Estimates for ideal, clean interfaces

Within ML-estimated r2SCAN+rVV10, monoclinic Zn3Mo2O9(001) covered by monoclinic Ga2Se3(010) is found to have an interfacial work of separation of 0.46 J/m2.
Pm-3m AuZn(110) on Pna21 MgGeN2(010) was studied in ML-estimated r2SCAN+rVV10 (remark: this method failed a lab check: work of separation), where its interfacial work of separation equals 1.81 J/m2.
Within ML-estimated r2SCAN+rVV10, hexagonal Pt2Ge(11-21) covered by hexagonal YCo5(10-10) is found to have an interfacial work of separation of 3.37 J/m2.
Within ML-estimated r2SCAN+rVV10, rhombohedral La4Ti3O12(0001) covered by monoclinic TaTe2(20-1) (remark: this method failed a lab check: work of separation) is found to have an interfacial work of separation of 0.46 J/m2.
Within ML-estimated r2SCAN+rVV10, Pd(001) on K-terminated KMgF3(001) (remark: this method failed a lab check: a work of adhesion's change between two substrates) is found to have an interfacial work of separation of 0.42 J/m2.
Within ML-estimated r2SCAN+rVV10, tetragonal BaTe2(100) covered by hexagonal BN(0001) is found to have an interfacial work of separation of 0.27 J/m2.
Fm-3m ThO2(110) on Pnma LaGaO3(001) was studied in ML-estimated r2SCAN+rVV10, where its interfacial work of separation equals 1.46 J/m2.
tetragonal BiOCl(001) covered by tetragonal PbClF(001) was studied in ML-estimated r2SCAN+rVV10, where its interfacial work of separation equals 0.41 J/m2.